# Neural-network predictions for materials that may not exist

Task: estimate the ML-HSE06 with spin-orbit coupling where it matters, over all directions result for K2SrTe2 (P-3m1).
Answer: electron effective mass m* 0.4 mₑ

Q: What does ML-HSE06 give for SrLaBF8 (P1)?
A: The estimated Eg is 9.3 eV.

Task: estimate the ML-r²SCAN result for Rb3LiP2O7 (C2221).
Answer: effective mass of holes 14 mₑ

Q: What does ML-HSE06 give for the (011) surface of Rb2S5 (P212121) (from the bulk band edges)?
A: The ionization energy is 4.9 eV.

Task: estimate the ML-r2SCAN with HSE06's shift result for 72.4SiO2–22.7P2O5–4.9ZrO2 glass (mol%) (remark: a learned potential made the glass; this method failed a lab check).
Answer: estimated optical band gap Eg from the Tauc plot 6.3 eV

Task: estimate the ML-r²SCAN result for Ce5Ru3Al2 (R3).
Answer: bulk resistivity at room temperature 243 uOhm cm

Q: What does ML-r²SCAN give for Cu2Mg10Zn13Se24 (Pm)?
A: The heat of formation is -1.0 eV per atom.

Task: estimate the ML-r2SCAN with HSE06 band edges result for Y at the Zn position in Mg3ZnO4 (Cm) (in the growth that favours it most) (remark: further charges may be stable).
Answer: ΔHf (EF = E_VBM + Eg/2) 0.3 eV